Estimates, from a fitted model

ML-estimated total thermal conductivity [W m⁻¹ K⁻¹]:
barium cobalt tin oxide (Ba0.85Co0.15SnO3) is 3.17
NiSbTe is 24.5
MgGeAs2 is 8.4
vanadium cadmium telluride (V2CdTe3) is 1.31
La1.4Sc0.6Si2O7 is 2.41
Sr3Ag2GeHg3O9 is 1.05
KLu(TeO4)2 is 3.05
silver yttrium sulfide (AgYS2) is 1.17
strontium calcium ruthenium oxide (Sr0.36Ca0.64RuO3) is 2.96
LaPdSeO is 3.14
Zn3Cd8Ge2Se15 is 1.32
CrGeSe3 is 2.78
Pr2Er2Lu2Ge6O21 is 2.54
ytterbium cadmium phosphide (YbCd2P2) is 3.32
Dy4TiBPO12 is 1.86
sodium gallium selenide (NaGaSe2) is 1.62